Estimated by a model fitted to DFT

cubic Mo₃Ge(100) covered by orthorhombic NiSi(011) | surrogate r²SCAN+rVV10 | work of separation per unit area: 4.11 J/m2
rhombohedral Ni₃C(011̄2) covered by face-centered cubic Pb(110) | surrogate r²SCAN+rVV10 | work of separation per unit area: 2.49 J/m2
hexagonal K₃As(0001) covered by monoclinic ZrTe₃(001) | surrogate r²SCAN+rVV10 (remark: this method failed a lab check: work of separation) | work of separation per unit area: 0.57 J/m2
SiO₂(110) [I4̄2d] covered by face-centered cubic Rh(110) | surrogate r²SCAN+rVV10 (remark: this method failed a lab check: work of separation) | work of separation per unit area: 1.97 J/m2
tetragonal HgCdTe₂(001) [zincblende (100)] covered by tetragonal LaOF(001) | surrogate r²SCAN+rVV10 | work of separation per unit area: 0.31 J/m2
orthorhombic SnS(100) covered by orthorhombic CaBr₂(100) | surrogate r²SCAN+rVV10 | work of separation per unit area: 0.2 J/m2
tetragonal CsN₃(112) covered by tetragonal TaMoN(001) | surrogate r²SCAN+rVV10 (remark: this method failed a lab check: work of separation) | work of separation per unit area: 1.05 J/m2
B1 LiF(100) covered by orthorhombic perovskite NdScO₃(101) | surrogate r²SCAN+rVV10 | work of separation per unit area: 0.96 J/m2